Machine-learning estimates for materials that may not exist (not first-principles results).

With ML-HSE06, we obtain for Cl on O's site in Mg3BaO4 (P-43m) (remark: further charges may be stable) an ε(0/+) − Ev of 4.59 eV.
Calculations on a bismuth monovacancy (VBi) in BiBr6Sc (C2, monoclinic) with ML-r²SCAN+rVV10 with HSE06 band edges (remark: further charges may be stable) yield an ε(0/+) − Ev of 1.00 eV.
Calculations on V on Li's site in Li5VO5 (C2/m) with ML-r²SCAN with HSE06 band edges (remark: further charges may be stable) yield an ε(0/+) − Ev of 3.22 eV.
Calculations on antisite sulfur on the selenium sublattice (SSe) in Cd2MgSSe2 (Cc, monoclinic) with ML-r²SCAN+rVV10 with HSE06 band edges (remark: further charges may be stable) yield an ε(0/+) − Ev of 0.01 eV.